ScKSiS4 in P21/c
functional: ML-r2SCAN+rVV10
shear modulus G: 17.3 GPa

SrAgLuTe3 in P21/m, (101) surface
functional: ML-r2SCAN+rVV10
surface energy σ: 0.58 J m⁻²

Sr2ZnN2 (001) [I4/mmm] contacted by LaZn5 (11-21) [P6/mmm]
functional: ML-r2SCAN+rVV10 with HSE06 band edges
remark: this method failed a lab check
Schottky barrier Φn: 0.41 eV

2L-Mg2Tl2Se5
functional: ML-r2SCAN+rVV10
remark: this method failed a lab check
reversible work of separation per unit interface area: 0.284 J m⁻²

TaO5V(011) slab in P212121, from the bulk band edges
functional: ML-r2SCAN
E_vac − E_VBM: 9.51 eV

monolayer PbI2 on W(110)
functional: ML-r2SCAN+rVV10
Wad (unrelaxed): 2.02 J m⁻²

a-Nb–Ba–O–N (21.4 at.% Nb, 17.5 at.% Ba, 40.9 at.% O and 20.1 at.% N)
functional: ML-r2SCAN+rVV10
remark: a learned potential made the glass
energy of formation from the elements: -2.45 eV atom⁻¹

amorphous Fe78Ge8B7Si7
functional: ML-r2SCAN
remark: a learned potential made the glass
energy of formation from the elements: 0.02 eV atom⁻¹

ordered Mg0.25Cd0.75S in P-43m, neutral V_S defect, μ_S at the S-rich limit
functional: ML-r2SCAN
energy of formation: 3.23 eV

ZnCu3La in I4mm
functional: ML-r2SCAN
shear modulus G: 17.0 GPa

Cu5YBa2Se6(10-1) slab in C2/m, from the bulk band edges
functional: ML-r2SCAN
E_vac − E_VBM: 4.12 eV

NdPdBi (110) [F-43m]/BiNbO4 (010) [Pnna]
functional: ML-r2SCAN+rVV10
remark: this method failed a lab check
work of separation (WoS): 1.34 J m⁻²